The following values are all machine-learning estimates of the named functional's results, rather than calculations or measurements. Some random noise has been added.

Next is an overlayer of Cu(001) on baddeleyite-type ZrO2(-111) with 3.4 P atoms per square nanometre at the buried interface (remark: not checked against measurements), where surrogate r2SCAN puts the relaxed work of separation at 0.3 J/m2.
Density functional theory with surrogate r2SCAN puts the work of separation after relaxation for wurtzite-type GaN(10-10) covered first with N at a coverage of 0.75 ML and then with Sn(100) (remark: not checked against measurements) at about 1.32 J/m².
The table lists the surrogate r2SCAN+rVV10 relaxed adhesion energy (work per area to split the interface, minimized over which surface keeps the impurity) for baddeleyite-type HfO2(111) coated with Cu(111), with H at 10.3 atoms per nm² at the boundary (remark: this method failed a lab check: a work of adhesion's change between two substrates) as about 0.55 J/m2.
Evaluating the work of separation for a film of W(110) on rock salt-type TiC(110) with Si at 0.55 monolayer coverage at the interface (remark: not checked against measurements) with surrogate r2SCAN gives 3.2 J/m².
